ML-r2SCAN with HSE06 band edges gives the InAlP2(110)–Pd3Sn interface (remark: this method failed a lab check) a barrier height ΦBn of 1.16 eV.

ML-r2SCAN gives YZrAg2As2 (P3) (remark: without LO-TO splitting) a highest Γ-point phonon frequency of 213 cm^-1.

ML-r2SCAN predicts that La15Dy3Fe5Tc6O48 (No. 4) has an incompressibility of 159 GPa.

ML-r2SCAN+rVV10 predicts that monolayer GaTe on Ca2N has an unrelaxed interfacial cleavage energy of 1.48 J/m2.

ML-r2SCAN+rVV10 predicts that Cs2CaBr3Cl (No. 2) has a formation energy from the elements of -2.29 eV atom⁻¹.

ML-r2SCAN predicts that Ca–Mg–La metallic glass (73 at.% Ca, 16 at.% Mg and 11 at.% La) (remark: a learned potential made the glass; the modulus is about 15% above a fully relaxed glass's) has a Young's modulus E of 18.7 GPa.

ML-HSE06 + spin-orbit coupling gives the interface of In0.1875Al0.3125Ga0.5N with InxAl1−xN (x = 0.1875) on GaN(0001) (remark: this method failed a lab check) a ΔEc (In0.1875Al0.8125N relative to In0.1875Al0.3125Ga0.5N) of 0.50 eV.

ML-r2SCAN+rVV10 predicts that a-Si-Al-O-N (cation ratio Si:Al = 68:32, N/(N+O) = 0.32) (remark: a learned potential made the glass) has a density (d) of 2.77 g/cc.